Machine-learning estimates, not calculations

Q: What does ML-predicted HSE06 give for the nearest-neighbour pair of the Cl-on-N substitution and interstitial Ga in wurtzite GaN?
A: The binding energy of the +5 complex is -2.38 eV.

Q: What does estimated HSE06 give for C on O's site next to interstitial Li in tetragonal rutile SnO2?
A: The stabilization energy of the pair in C_O(+4) + Li_i(+1) → C_O–Li_i(+5) is -1.17 eV.

Q: What does ML-estimated HSE06 give for Ni substituting for Hf next to P in place of one O atom in baddeleyite-type HfO2 (remark: shallow levels aren't counted)?
A: The energy of the +5/+3 transition below the conduction band bottom is 4.45 eV.

Q: What does estimated HSE06 give for the Mn-on-Ga substitution directly beside a single Si atom replacing Ga in zinc-blende GaAs (F-43m)?
A: The binding energy of the neutral pair is 1.34 eV.